{"compound": "tetragonal HgCdSe₂", "space_group": "P-4m2", "method": "ML-r²SCAN+rVV10", "mean electron effective mass [m_e]": 0.050}
{"compound": "ScBe3InH5Br7", "space_group": "P-6m2", "method": "ML-r²SCAN+rVV10", "mean electron effective mass [m_e]": 3.8}
{"compound": "AcGeSbO6", "space_group": "P-31c", "method": "ML-r²SCAN", "mean electron effective mass [m_e]": 0.42}
{"compound": "LuBaTi2O7", "space_group": "C2", "method": "ML-r²SCAN", "mean electron effective mass [m_e]": 6.5}